ML-r2SCAN predicts that Mg12Co6Cu (space group Im-3) has a modulus of rigidity (G) of 34.7 GPa.

ML-r2SCAN predicts that Ir₃Sb₄ (space group Pnma) has an enthalpy of formation of -0.28 eV/atom.

ML-r2SCAN and r2SCAN+rVV10 gives Sr₂Cr₃CoGeCl₁₂ (space group P-3m1) an optical permittivity ε_opt of 3.69.

ML-r2SCAN+rVV10 on a learned potential's paths gives vacancy-mediated Te self-diffusion in In₃SnTe₄ (space group Pm-3m) (ion charge: -2, path: the easiest) an Em of 1.15 eV.

ML-r2SCAN+rVV10 with HSE06 band edges gives the Fm-3m Au(100)/C2/m BiS₂(110) interface (remark: this method failed a lab check) an n-type Schottky barrier of 0.52 eV.

ML-r2SCAN with hybrid band edges gives the ML WS₂–amorphous Pr₀.₆Mg₀.₄O₁.₃ interface (remark: a learned potential made the glass; this method failed a lab check; 4f levels left out) a ΔEc (Pr₀.₆Mg₀.₄O₁.₃ minus WS₂) of 3.17 eV.

ML-HSE06 + spin-orbit coupling predicts that the junction between Zn₀.₆₂₅Mg₀.₃₇₅S₀.₉₃₇₅Se₀.₀₆₂₅ and In₀.₁₂₅Ga₀.₈₇₅As₀.₈₁₂₅P₀.₁₈₇₅ on InP(001) (remark: this method failed a lab check) has a VBO (Zn₀.₆₂₅Mg₀.₃₇₅S₀.₉₃₇₅Se₀.₀₆₂₅ relative to In₀.₁₂₅Ga₀.₈₇₅As₀.₈₁₂₅P₀.₁₈₇₅) of -1.51 eV.

ML-HSE06 + spin-orbit coupling predicts that Hg0.5Cd0.5S/Al0.125Ga0.875Sb on InAs0.0625P0.9375(001) (remark: this method failed a lab check) has a CBO (Al₀.₁₂₅Ga₀.₈₇₅Sb relative to Hg₀.₅Cd₀.₅S) of 1.21 eV.

ML-r2SCAN gives an YZn₃/ZnO(0001) Schottky junction an interfacial energy of -2.17 J/m².

ML-PBEsol predicts that ScRh2Sb2 (space group Pmmn) has an intrinsic resistivity at 300 K of 42.2 μΩ·cm.

ML-HSE06 gives Li₇VO₆ (space group P1) an εs of 10.2.

ML-r2SCAN+rVV10 predicts that amorphous Zn48W23Zr21In8 oxide (remark: a learned potential made the glass) has a per-atom formation energy of -2.30 eV/atom.

ML-r2SCAN+rVV10 gives a Fm-3m SrCl₂(111)/P6₃/mmc Li₃P(10-10) junction (remark: this method failed a lab check) a work of separation W_sep of 0.36 J/m².

ML-r2SCAN predicts that the UGe₃(0001) surface (space group P6₃/mmc) has a workfunction of 3.86 eV.

ML-r2SCAN gives the Cu_Ge–Ge_Cu double antisite in Cu₅Ge₂S₇ (space group Cc) (charge: 0) a close anti-site pair energy of 1.28 eV.

ML-r2SCAN+rVV10 gives Nb₃V₅O₂₀ (space group Immm) a bulk modulus of 91 GPa.

ML-r2SCAN with HSE06's shift gives Sb₁₁Ga₃Se₈₆ glass (remark: a learned potential made the glass; this method failed a lab check) a predicted band gap energy by the Tauc method of 1.29 eV.

ML-r2SCAN+rVV10 gives Sn14H14O2Te (space group P-1) an average electron effective mass of 0.52 m0.

ML-DD-RSH-CAM with spin-orbit coupling gives LiBaYMgS₄ (space group P2₁/c) a predicted Eg of 3.43 eV.

ML-r2SCAN gives crystalline Ga₃AlN₄ on an amorphous HfO₂ substrate, interfacial oxygen 2 nm⁻² (remark: a learned potential made the glass) an unrelaxed interfacial separation energy per unit area of 3.34 J/m².

ML-r2SCAN gives the Fe₂RhMg(1 0 0) surface (space group P4/mmm) a specific surface energy of 1.88 J/m².

ML-r2SCAN gives Ni₅AlTe₂ (space group I4/mmm) a bulk modulus of 39.3 GPa.

ML-r2SCAN gives amorphous Al70Ni26Zr4 oxide (remark: a learned potential made the glass) a static dielectric constant of 10.0.

ML-r2SCAN+U gives Mn₃NiMoF₁₁ (space group Amm2) a modulus of rigidity (G) of 30.3 GPa.

ML-r2SCAN+D3 gives Ge₄₃As₂₈Se₂₉ glass (remark: a learned potential made the glass) a ΔE_form of -0.01 eV/atom.

ML-r2SCAN gives MoW₂C₃ (space group P-62m) a predicted Eg of 0.00 eV.

ML-LDA predicts that Nb₆Pt₁₆Hf₇ (space group Fm-3m) has a predicted Eg of 0.00 eV.

ML-HSEsol predicts that Mg4Te3Se (space group P-4m2) has an optical permittivity ε_opt of 4.85.

ML-r2SCAN with HSE06 band edges gives a vanadium interstitial in copper(II) pyrovanadate (space group C2/c) (in the growth regime where the defect forms most readily) (remark: further charges may be stable) a formation energy for EF in the middle of the band gap of 1.64 eV.

ML-r2SCAN with HSE06's shift gives amorphous Ga6Se82S12 (remark: a learned potential made the glass; this method failed a lab check) a predicted band gap energy by the Tauc method of 1.42 eV.

an ML model of the study of adsorption in HSE06+D4 (starting from r2SCAN's structures) gives the ZrCoPt(2 1 0) surface (space group Pnma) a ΔE_ads of H (HSE06-D4) of -0.93 eV.

ML-r2SCAN+rVV10 with HSE06 band edges gives a film of R-3 CrCl₃(0001) on Cm ScAl₃N₄(010) [wurtzite (11-20)] a VBO (CrCl₃ relative to ScAl₃N₄) of -2.07 eV.